1. LiAlGe2S6 (space group #9): ML-HSEsol total (electronic + ionic) dielectric constant 7.2
2. titanium disilicide (010) (Fddd) on top of hexagonal aluminum nitride (11-20): ML-r2SCAN+rVV10 with HSE06 band edges (remark: this method failed a lab check) electron injection barrier 2.42 eV
3. LaYScAlO6 (space group #86), oxygen self-interstitial: ML-hybrid DFT (HSE06) (remark: further charges may be stable) ε(+/0) − E_v 0.60 eV
4. CsFe6P2 (space group #123): ML-DFT (r2SCAN) formation energy -0.16 eV atom⁻¹
5. Na4NiF6 (space group #123): ML-r2SCANh estimated electronic band gap 5.44 eV
6. AlAs0.0625Sb0.9375/MgS on In0.3125Al0.6875As0.4375Sb0.5625(001): ML-HSE06 + SOC (remark: this method failed a lab check) valence band step from the second layer to the first layer 2.40 eV
7. ordered Bi3SbTe4.5Se1.5 (space group #2): ML-r2SCAN+rVV10 hole eff. mass 0.37 m_e
8. BaMg2Sb2 (space group #164): ML-HSE06 with spin-orbit coupling where it matters, averaged at 300 K, over all directions HSE06 mean hole effective mass m_h* 0.42 m_e
9. β-AlIn0.5Ga0.5O3/β-Al1.25In0.25Ga0.5O3 heterojunction, pseudomorphic on β-Ga2O3(001): an ML model of a dielectric-dependent hybrid + SOC (remark: this method failed a lab check) valence band step from the second layer to the first layer 0.26 eV
10. Y6Ag12Te4Se2S3(110) (space group #65): ML-DFT (r2SCAN) surface energy σ 0.57 J m-2
11. RbGdSi(CN2)4(102) (space group #82): ML-DFT (r2SCAN) ionization energy 5.50 eV
12. CaBi2SnTe4 (space group P2/m): ML-r2SCAN+rVV10 rigidity modulus 21.5 GPa
13. KBaFeH4 (space group #11): ML-DFT (r2SCAN) hole eff. mass 12.6 m_e
14. Sr2B5O9(OH)·H2O (space group #1): ML-hybrid DFT (HSE06) ε_inf 2.63
15. La2CaO4 (space group #12), neutral oxygen-site vacancy, O-rich: ML-DFT (r2SCAN) ΔE_f 6.46 eV
16. Co2Se (space group Cmcm): ML-r2SCAN+rVV10 free-carrier plasma frequency 3.23 eV
17. Mn5FeCr6N12 (space group #8): ML-DFT (r2SCAN) room-temperature resistivity 81 μΩ-cm
18. La2BeSiO6 (space group Fm-3m): ML-hybrid DFT (HSE06) estimated electronic band gap 5.09 eV
19. amorphous Ta57Hf34Zr9 oxide: ML-DFT (r2SCAN) (remark: a learned potential made the glass) static dielectric constant 18.8
20. Sr2ScAg5S6 (space group C2/m): ML-DFT (r2SCAN) estimated electronic band gap 1.44 eV
21. Rh2VAl (space group P-6m2): ML-DFT (r2SCAN) rigidity modulus 80 GPa
22. amorphous Sb20Al5S4Te71: ML-r2SCAN+D3 (remark: a learned potential made the glass) E_form -0.02 eV atom⁻¹
23. Y3SbO7(011) (space group #63): ML-DFT (r2SCAN) ionization energy 6.22 eV
24. Cd0.25Mg0.75Se0.6875Te0.3125/Hg0.25Mg0.75Se heterojunction, pseudomorphic on InAs(001): ML-HSE06 + SOC (remark: this method failed a lab check) conduction band step from the first layer to the second layer -0.56 eV